{"formula": "hexagonal La3SrBS7", "sg": "P6_3", "xc": "ML-r²SCAN", "bulk over shear modulus": 1.92}
{"formula": "Ba2Zn2CoSi4Ni", "sg": "I-4m2", "xc": "ML-r²SCAN", "reflectance (450 nm) [%]": 45.7}